triclinic C24H18N6 (space group P-1) by ML-r2SCAN+SOC => conduction-band spin splitting 0.0 meV
rhombohedral LaKO2 (space group R-3m), neutral O vacancy defect, O-rich by ML-r2SCAN => formation energy before relaxation 7.0 eV